{"compound": "NaBaF3", "space_group": "Pm-3m", "method": "ML-r2SCAN", "vibrational Helmholtz energy A_vib at 298 K [meV per atom]": -13}